Calculated results with some random noise added

| Formula | Space group | Case | Theory | Remark | Result |
|---|---|---|---|---|---|
| wurtzite ZnO | P63mc | Li substituting for Zn immediately neighbouring a single Mg atom replacing Zn | approximate HSE06 | - | transition level above valence band (0/-1) 0.34 eV |
| silicon | - | Zn_Si-V_Si pair | approximate HSE06 | - | binding energy of the complex formed via Zn_Si(-2) + v_Si(0) → Zn_Si–v_Si(-2) 1.7 eV |
| La2O3 | P-3m1 | vacancy-assisted Cl on O sites (with V_O) in charge state +3, hexagonal | approximate r2SCAN | The guest and the vacancy have formal charges of one sign, so they may repel, and be kept together only by the definition; In r2SCAN a form with the empty site further from the guest, or the host further rearranged, lies up to 0.2 eV below the lowest compact form | activation energy for migration (within the (0 0 1) plane) 0.46 eV |
| sapphire (Al2O3) | - | Ga on the Al sublattice as a nearest neighbour of a single O interstitial | approximate HSE06 | - | binding energy (positive if they attract) (Ga_Al(0) + O_i(-2) → Ga_Al–O_i(-2)) 0.63 eV |
| wurtzite AlN | - | complex of carbon on the nitrogen site and a zinc atom occupying an aluminum site | approximate HSE06 | C_N–Zn_Al(+3) has rearranged away from the named sites | energy gain upon C_N(+3) + Zn_Al(0) → C_N–Zn_Al(+3) 3.22 eV |
| zinc-blende BAs | - | Al atom at an interstitial site [+1] | approximate HSE06 | In r2SCAN a form with the displaced host atom further from the guest, or the host further rearranged, lies up to 0.7 eV below the lowest compact form | rate-limiting migration barrier (in all three dimensions) 0.82 eV |
| zinc-blende ZnSe | - | interstitial K atom [+1] | approximate r2SCAN | - | kinetic barrier to long-range diffusion (in all three dimensions) 0.74 eV |
| In2O3 | Ia-3 | substitutional Zr on the In sublattice diffusing with a In vacancy, q = -2, bixbyite | approximate HSE06 | - | long-range migration barrier (in all three dimensions) 3.1 eV |